At the ML-r2SCAN level, a (1 0 0) slab of BaYScTe₄ in Pnma shows an ionization potential of 4.39 eV.
According to ML-r2SCAN, a (1 0 0) slab of chalcopyrite LGSe has an ionization potential of 6.07 eV.
At the ML-r2SCAN level, a (1 3 2) slab of TaVO₄ in Cmmm shows an ionization potential of 5.12 eV.
At the ML-r2SCAN level, a (1 3 1) slab of CuGe₂N₃ in Cmc2₁ shows an ionization potential of 5.14 eV.
At the ML-r2SCAN level, the (013) surface of CaGaBO4 in I212121 shows an ionization potential of 6.00 eV.
At the ML-r2SCAN level, a (0 0 1) slab of Sr₄Li₁₆Bi₇As in C2/m shows an ionization potential of 3.10 eV.
According to ML-PBEsol, a (1 1̄ 0) slab of BaNa₆SrCuAsF₉ in P1̄ has an ionization potential of 3.00 eV.
At the ML-r2SCAN level, a (101̄2) slab of BaGeO₃ (barium germanate) in P6₃/mmc shows an ionization potential of 5.60 eV.
At the ML-r2SCAN+rVV10 level, a (0 0 1) slab of ordered Ba₁.₅Sr₁.₅La₂Sb₄ in Pm shows an ionization potential of 2.58 eV.
According to ML-r2SCAN+rVV10, the (10-10) surface of La2O3 in P-3m1 has an ionization potential of 4.87 eV.
According to ML-r2SCAN, a (1 0 1) slab of Sr₂ScHO₃ in P4/nmm has an ionization potential of 4.53 eV.
At the ML-r2SCAN level, the (101) surface of CaZrGeO5 in P-1 shows an ionization potential of 6.56 eV.
At the ML-r2SCAN+rVV10 level, the (110) surface of Y3Ag4AlS8 in Pm shows an ionization potential of 5.64 eV.
According to ML-r2SCAN+rVV10, the (001) surface of TlBi2SbTe2I6 in C2 has an ionization potential of 5.80 eV.
According to ML-r2SCAN, a (011̄2) slab of NiPt(GaO₃)₂ in R3̄ has an ionization potential of 6.06 eV.
At the ML-r2SCAN level, a (022̄1) slab of TlInO₃ in R3̄ shows an ionization potential of 6.57 eV.